Estimates, from a fitted model

Columns: ML-estimated low-frequency dielectric constant; ML-estimated band gap [eV]
Si₂H₁₆Fe₉As is 15.0, 2.05
LaCuS₀.₁Se₀.₉O is 18.0, 2.82
Nd2Sc2TiAs2O13 is 16.1, 3.59
SrAs₂Bi₂O₉ is 24.3, 3.44
TiDySbO₆ is 19.1, 3.32
Mn₄LiS₈ is 15.0, 1.28
Bi₆C₂S₇O₆ is 89, 1.60
Ba1.92MgNd0.04Ce0.036Sb0.004Ge2O7 is 8.8, 4.99